Predictions of a model fitted to DFT for possibly hypothetical materials.

Task: estimate the ML-r2SCAN+rVV10 result for amorphous C:H (82 at.% C and 18 at.% H, 2.165 g/cc) (remark: a learned potential made the glass).
Answer: energy of formation ΔEf 0.40 eV per atom

Q: What does ML-r2SCAN give for amorphous Zr57Co15B18Hf10 (remark: a learned potential made the glass)?
A: The energy of formation ΔEf is -0.14 eV per atom.

Q: What does ML-r2SCAN+rVV10 give for amorphous Si–B–Ba–O–N (23.1 at.% Si, 13.1 at.% B, 2.3 at.% Ba, 47.9 at.% O and 13.5 at.% N) (remark: a learned potential made the glass)?
A: The energy of formation ΔEf is -2.40 eV per atom.

Q: What does ML-r2SCAN give for amorphous Fe41P26Co33 (remark: a learned potential made the glass)?
A: The energy of formation ΔEf is -0.17 eV per atom.

Q: What does ML-r2SCAN+rVV10 give for amorphous Bi–Al–O–N (33.5 at.% Bi, 8.9 at.% Al, 45.5 at.% O and 12.1 at.% N) (remark: a learned potential made the glass)?
A: The energy of formation ΔEf is -1.46 eV per atom.

Task: estimate the ML-r2SCAN+rVV10 result for amorphous InGePSe (atomic ratio In:Ge:P:Se = 24:26:13:37) (remark: a learned potential made the glass).
Answer: energy of formation ΔEf -0.27 eV per atom

Q: What does ML-r2SCAN+rVV10 give for amorphous B–Ti–O (33.5 at.% B, 5.4 at.% Ti and 61.1 at.% O) (remark: a learned potential made the glass)?
A: The energy of formation ΔEf is -2.65 eV per atom.

Task: estimate the ML-r2SCAN+rVV10 result for amorphous Mg87Cu13 oxynitride with 77% N (remark: a learned potential made the glass).
Answer: energy of formation ΔEf -1.06 eV per atom

Q: What does ML-r2SCAN+rVV10 give for amorphous Hf–Al–Ge–O (24.1 at.% Hf, 9.4 at.% Al, 1.4 at.% Ge and 65.1 at.% O) (remark: a learned potential made the glass)?
A: The energy of formation ΔEf is -3.53 eV per atom.

Task: estimate the ML-r2SCAN+rVV10 result for amorphous Pb–Al–Ti–Hf–O (28.3 at.% Pb, 8.4 at.% Al, 4.9 at.% Ti, 2.6 at.% Hf and 55.8 at.% O) (remark: a learned potential made the glass).
Answer: energy of formation ΔEf -2.11 eV per atom

Task: estimate the ML-r2SCAN result for amorphous Cu57Al35Ta8 (remark: a learned potential made the glass).
Answer: energy of formation ΔEf -0.10 eV per atom

Q: What does ML-r2SCAN+rVV10 give for amorphous Zr–Ta–Nb–O (15.1 at.% Zr, 8.9 at.% Ta, 6.8 at.% Nb and 69.3 at.% O) (remark: a learned potential made the glass)?
A: The energy of formation ΔEf is -3.28 eV per atom.